La4SnS3 (I4/mmm) by ML-r2SCAN+rVV10 -> estimated electronic band gap 0.00 eV
Cs4Ba3H10 (Cmce, no. 64), hydrogen vacancy by ML-DD-RSH-CAM (remark: further charges may be stable) -> donor level (+/0) above E_v 3.26 eV
amorphous In44P24Ga22Sn10 oxide by ML-r2SCAN+rVV10 (remark: a learned potential made the glass) -> formation energy -2.06 eV atom⁻¹
As3ICl2O6 (Cmcm) by ML-r2SCAN+rVV10 -> enthalpy of formation -1.04 eV atom⁻¹
Ta3S2 (I4/mmm, no. 139) by ML-r²SCAN -> ρ(300 K) 26.4 uOhm cm
amorphous Ge9Sb5Se86 by ML-r2SCAN+D3 (remark: a learned potential made the glass) -> formation energy -0.01 eV atom⁻¹
Cu2InTaO4 (P-3m1, no. 164), oxygen-site calcium by ML-r2SCAN with HSE06 band edges (remark: further charges may be stable) -> donor level (+/0) above E_v 1.00 eV
melt-quenched amorphous Ge0.08Te0.49Se0.43 by ML-r2SCAN+rVV10 (remark: a learned potential made the glass) -> elastic modulus 16.8 GPa
LaRhIn5(1 0 5) surface (I4mm, no. 107) by ML-r²SCAN -> specific surface energy 0.92 J/m²
amorphous Co88Ti12 oxide by ML-r2SCAN with HSE06's shift (remark: a learned potential made the glass; this method failed a lab check) -> estimated band gap energy by the Tauc method 3.73 eV
NiMn5S8 (F-43m) by ML-r²SCAN -> enthalpy of formation -0.87 eV atom⁻¹
Al4SiC4 (P63mc), P on C's site, in the growth that favours it most by ML-r2SCAN with HSE06 band edges (remark: further charges may be stable) -> defect formation energy E^f for a mid-gap Fermi level 1.21 eV
bcc Ta, dilute Ge solute by ML-r²SCAN -> ΔH_sol (elemental solute reference) -0.56 eV
Ba4Ta2TeO12 (R3m), interstitial O by ML-HSE (remark: further charges may be stable) -> donor level (+/0) above E_v 1.08 eV
PbSn2O6 (P42/mnm, no. 136) by an ML model of an optimally tuned hybrid with spin-orbit coupling -> estimated electronic band gap 2.28 eV
Pb(111) on top of trigonal SiO2(10-11), coincidence cell 2 by ML-r2SCAN+rVV10 with HSE06 band edges (remark: this method failed a lab check) -> n-type Schottky barrier height 3.58 eV
F-43m GaP(110) on P-421m BaS3(100), fit 2 by ML-r2SCAN+rVV10 (remark: this method failed a lab check) -> interfacial work of separation 0.73 J/m²
Ag2TePPt2S4(0 0 1) surface (P-1, no. 2) by ML-r2SCAN+rVV10 -> specific surface energy 0.39 J/m²
Nb4VMo(10-12) surface (P-3m1, no. 164) by ML-r²SCAN -> workfunction 4.25 eV
melt-quenched amorphous Pb0.25Ge0.23Se0.52 by ML-r2SCAN with HSE06's shift (remark: a learned potential made the glass; this method failed a lab check) -> estimated band gap energy by the Tauc method 1.31 eV
HgBeTe2 (P-4m2, no. 115), beryllium-site indium by ML-r2SCAN+rVV10 with HSE06 band edges (remark: further charges may be stable) -> donor level (+/0) above E_v 1.33 eV
melt-quenched amorphous Sn0.77W0.13Ga0.1O2.08 by ML-r²SCAN (remark: a learned potential made the glass) -> static relative permittivity ε_r 14.3
GaSb0.625As0.375/Ga0.0625In0.9375P heterojunction grown on In0.75Al0.25As(001) by ML-HSE06+SOC (remark: this method failed a lab check) -> conduction band lineup (second layer measured from the first layer) -0.14 eV
melt-quenched amorphous Si0.65Zr0.15Ge0.13Al0.07O1.96 by ML-r2SCAN with HSE06's shift (remark: a learned potential made the glass; this method failed a lab check) -> estimated band gap energy by the Tauc method 6.02 eV
1L MoSSe (S side down) supported on Ni(100) by ML-r2SCAN+rVV10 -> unrelaxed W_sep 1.79 J/m²
melt-quenched amorphous silicon yttrium oxynitride (Y/(Si+Y) = 0.4, N/(N+O) = 0.37) by ML-r²SCAN (remark: a learned potential made the glass) -> formation energy -2.54 eV atom⁻¹
La2Er4Al7Zn16 (C2, no. 5) by ML-r²SCAN -> ρ(300 K) 37.2 uOhm cm
NaCd2GaGe3Te4Se3 (I-42m, no. 121) by ML-r2SCAN+rVV10, without spin-orbit coupling, over all directions -> CBM effective mass 0.249 m_0
Mo(110)/BaO-ended cubic perovskite-type BaTiO3(001) stack by ML-r2SCAN+rVV10 (remark: this method failed a lab check) -> interfacial work of separation 0.81 J/m²
1L WSSe (Se side down) supported on AuAl2(111) by ML-r2SCAN+rVV10 with HSE06 band edges (remark: this method failed a lab check) -> n-type Schottky barrier height 0.86 eV
V(100) on top of LiF(100) by ML-r2SCAN+rVV10 with HSE06 band edges (remark: this method failed a lab check) -> n-type Schottky barrier height 4.25 eV
Sc2NiO4(0 0 1) surface (Cmce, no. 64), from the bulk band edges by ML-r2SCAN+U -> VBM depth below vacuum 5.40 eV